Compound; Method; Remark; Density [g/cm³]
amorphous Hf0.41La0.25Ti0.24Ge0.1O1.88; ML-r2SCAN+rVV10; a learned potential made the glass; 6.85
amorphous Zr0.28Al0.24La0.24Nb0.24O1.88; ML-r2SCAN+rVV10; a learned potential made the glass; 5.11
amorphous Hf50Zr33Fe17 oxide; ML-r2SCAN+rVV10; a learned potential made the glass; 7.57
amorphous In0.69Al0.2Ga0.11Ox; ML-r2SCAN+rVV10; a learned potential made the glass; 6.08
amorphous Nb52Fe36B12; ML-DFT-r2SCAN; a learned potential made the glass; 7.98
amorphous Nb0.4Y0.38Hf0.13Zr0.09O2.01; ML-r2SCAN+rVV10; a learned potential made the glass; 5.66
amorphous Se0.65Ge0.27Sb0.08; ML-r2SCAN+rVV10; a learned potential made the glass; 4.35
amorphous Se0.58Ge0.26As0.16; ML-r2SCAN+rVV10; a learned potential made the glass; 4.33
amorphous Ca65Zr22Y13; ML-DFT-r2SCAN; a learned potential made the glass; 2.52
amorphous Si89Ni11 oxynitride with 93% N; ML-r2SCAN+rVV10; a learned potential made the glass; 3.22
amorphous Ba0.71Sc0.29O1.15; ML-r2SCAN+rVV10; a learned potential made the glass; 5.09
amorphous Ta58Ti34Bi8 oxide; ML-r2SCAN+rVV10; a learned potential made the glass; 6.73
amorphous Zr0.88Nb0.12; ML-DFT-r2SCAN; a learned potential made the glass; 6.72
amorphous Ni62Fe19Al14Zr5; ML-DFT-r2SCAN; a learned potential made the glass; 7.74
amorphous arsenic-tellurium-selenium (4 at.% As, 53 at.% Te and 43 at.% Se); ML-r2SCAN+rVV10; a learned potential made the glass; 5.19
a-NbBYOxNy (Nb:B:Y = 77:14:9, O:N = 50:50); ML-r2SCAN+rVV10; a learned potential made the glass; 4.90
amorphous Si0.53Ti0.19Y0.17W0.11O2.02; ML-r2SCAN+rVV10; a learned potential made the glass; 3.56
amorphous Zr0.54La0.29Ti0.17O1.86; ML-r2SCAN+rVV10; a learned potential made the glass; 5.51
amorphous Ca0.7Y0.3O1.15; ML-r2SCAN+rVV10; a learned potential made the glass; 3.59
amorphous hafnium aluminum lanthanum oxynitride (Hf0.37Al0.32La0.31O1.103N0.388); ML-r2SCAN+rVV10; a learned potential made the glass; 6.75
amorphous Sc0.43B0.37Cr0.2; ML-DFT-r2SCAN; a learned potential made the glass; 3.71
amorphous Ta0.68Ti0.17Hf0.15O2.34; ML-r2SCAN+rVV10; a learned potential made the glass; 7.33
amorphous Fe0.52B0.33P0.1W0.05; ML-DFT-r2SCAN; a learned potential made the glass; 7.54
amorphous La69Al22Zr6Ti3 oxide; ML-r2SCAN+rVV10; a learned potential made the glass; 5.65
amorphous Al0.78Ge0.19Si0.03O1.61; ML-r2SCAN+rVV10; a learned potential made the glass; 3.54
amorphous silicon strontium yttrium oxynitride (Si0.64Sr0.26Y0.1O1.127N0.376); ML-r2SCAN+rVV10; a learned potential made the glass; 3.47
amorphous B0.36Si0.22Y0.22Al0.2O1.61; ML-r2SCAN+rVV10; a learned potential made the glass; 3.14
amorphous N0.51Ni0.49; ML-DFT-r2SCAN; a learned potential made the glass; 5.70
amorphous B0.69Si0.18Hf0.13; ML-DFT-r2SCAN; a learned potential made the glass; 6.68
amorphous Zr0.46Ti0.21La0.19Hf0.14O1.9; ML-r2SCAN+rVV10; a learned potential made the glass; 5.93
amorphous Ta0.54Zn0.46O1.81; ML-r2SCAN+rVV10; a learned potential made the glass; 7.20
amorphous P0.73Si0.23Ni0.04; ML-DFT-r2SCAN; a learned potential made the glass; 3.10